Neural-network predictions for possibly hypothetical materials (not calculations).

Q: What does ML-DD-r2SCANH with spin-orbit coupling give for trigonal K<sub>2</sub>GeF<sub>6</sub>?
A: The offset of the lowest direct gap above the band gap computed with DD-r²SCANH is 0.011 eV.

Task: estimate the ML-DD-r2SCANH with spin-orbit coupling result for HfMgZrBeN4 (P-1).
Answer: offset of the lowest direct gap above the band gap computed with DD-r²SCANH 0.187 eV